Formula	Symmetry	Case	Method	Remark	Result
(0001)-oriented Au₉Zn₆AlHf₃Gd₂ surface	R-3m	-	ML-r²SCAN	-	surface energy 1.2 J m⁻²
melt-quenched amorphous zinc tin gallium oxide (Sn/(Zn+Sn+Ga) = 0.27, Ga/(Zn+Sn+Ga) = 0.03)	-	-	ML-r²SCAN+rVV10	a learned potential made the glass	elastic modulus 107 GPa
Al₂Zn₂S₅	C2	-	ML-r²SCAN	-	direction-averaged phonon thermal conductivity of the isotopically pure crystal at 300 K from the Boltzmann transport equation with r2SCAN 11 W/(m K)
Sr4Ag3In	Pmm2	-	ML-r²SCAN	-	plasma frequency 3.2 eV
(110)-oriented Ba₄OBr₆ surface	P2₁/c	from the bulk band edges	ML-r²SCAN	-	ionisation energy 6.3 eV
Ti₃PbO₈	Immm	-	ML-r²SCAN+rVV10, without spin-orbit coupling, averaged at 300 K, over all directions	-	avg. m_h* 1.7 m_e
melt-quenched amorphous aluminum magnesium hafnium silicon oxide (Mg/(Al+Mg+Hf+Si) = 0.22, Hf/(Al+Mg+Hf+Si) = 0.16, Si/(Al+Mg+Hf+Si) = 0.09)	-	-	ML-r²SCAN with HSE06's shift	a learned potential made the glass; this method failed a lab check	predicted Tauc band gap 5.8 eV
FeVO4	Cmcm	(011) surface	ML-r²SCAN+U	-	ionisation energy 7.9 eV
MnAgBrF₆	C2	-	ML-r²SCAN+U+rVV10	-	hole effective mass m_p* 2.4 m_e
WMo2N3	P63/mcm	-	ML-HSE06	-	predicted E_g 0.0 eV
Sc₃ErHo₆S₁₂	P6₃/mmc	-	ML-r²SCAN	-	bulk modulus 87 GPa
alpha-tantalum metal	-	single antimony impurity atom	ML-r²SCAN	-	enthalpy of dissolution of the solute from its elemental form -0.5 eV
AlMnTiO6	P42nm	-	ML-r²SCAN+U	-	plasma frequency 0.9 eV
SnCdMg₂Se₂S₂	C2	-	ML-HSEsol	-	predicted E_g 1.8 eV
(11-23)-oriented WZrO₄ surface	R-3m	-	ML-r²SCAN+U	-	ionisation energy 5.2 eV
(311)-oriented VCo₂Ge surface	Fm-3m	-	ML-PBEsol	-	workfunction 4.3 eV